All values below are estimates from a machine-learned model of what the named method would give, not calculations or measurements. Some random noise has been added.

Q: What is the ML-estimated r²SCAN relaxed separation energy per unit area for NbC(001) covered first with 6.4e14 atoms/cm² of C and then with Sn(100) (remark: not checked against measurements)? A: 1.0 J/m^2.
Applied to an interstitial Co atom held at a vacancy decorated with four Mg on adjacent substitutional sites in diamond-cubic Ge (Fd$\bar{3}$m), ML-estimated HSE gives the trapping energy (energy released when the neutral cluster binds one more neutral interstitial) as 1.7 eV.
The predicted interfacial segregation energy for a single S atom replacing Si at the junction of NbCr2 (relaxed from COD 1524739) and Si(100) (remark: an idealized interface), using ML-estimated r²SCAN, is about -2.59 eV.
According to ML-estimated HSE, the pair binding energy (positive = bound) for neutral defects for a Si-site vacancy complexed with a Pd-on-Si substitution in zinc-blende Si₀.₅Ge₀.₅ (alloy in an ordered configuration) equals 2.16 eV.
Property: work of separation (relaxed separated slabs minus the joined interface, per unit area, with the impurity on its preferred side); system: the Pd(111)/tetragonal zirconia-type ZrO2(101) interface with a sheet density of 1.1e15 S atoms per cm² (remark: this method failed a lab check: a work of adhesion's change between two substrates); ML-estimated r²SCAN+rVV10 value: 0.5 J/m^2.
Within the ML-estimated HSE approximation, the pairing energy (neutral defects, energy cost of separating the pair) for Pd on the Sn site neighboring Re on the Sn site in α-SnO takes the value 1.3 eV.
If ML-estimated r²SCAN+rVV10 is used for Re(0001)/SnO2(101) with N at a dose of 1.3e15 cm^-2 between film and substrate (remark: this method failed a lab check: a work of adhesion's change between two substrates), the resulting interfacial work of separation is 1.0 J/m^2.
Evaluating the segregation energy (final minus initial energy as the dopant leaves the semiconductor interior for the best interface site) for substitutional Al sitting between the Sn film and the Si(111) surface (remark: an idealized interface) with ML-estimated r²SCAN gives about -0.68 eV.
Turning to the CoAl(110)/WSi-terminated W5Si3(110) boundary decorated with Cr at an areal density of 7.5 nm^-2 (remark: not checked against measurements), the ML-estimated r²SCAN relaxed separation work amounts to about 3.1 J/m^2.
Result for the interface between Ag(001) and Sr-terminated SrHfO3(010) containing 9.0e14 B atoms per square centimetre (remark: this method failed a lab check: a work of adhesion's change between two substrates), ML-estimated r²SCAN+rVV10 level, relaxed separation work: 2.4 J/m^2.
Estimated pair binding energy (neutral defects, positive = bound) for C on Ge's site next to interstitial Cr in zinc-blende SiGe (F-43m, an ordered alloy) (ML-estimated HSE): 0.6 eV.
The entry for the interface between Au(111) and NbC(110) containing C at a coverage of 3/4 ML (remark: this method has passed no lab check, and failed one on pairs that react) records the ML-estimated r²SCAN+rVV10 relaxed separation work (lower of the values for leaving the impurity on the film or on the substrate) as 1.5 J/m^2.
For an extra C atom on the monolayer paired with the N-on-Se substitution at nearest-neighbour distance in 1L MoSe2 (remark: all defects neutral), the binding energy expected from ML-estimated HSE is about 1.8 eV.
Going by ML-estimated HSE, the binding energy (positive if they attract) (between neutral defects) for the Ti–Re complex (Ti_i–Re_Zn) in cubic ZnS should be about 2.8 eV.
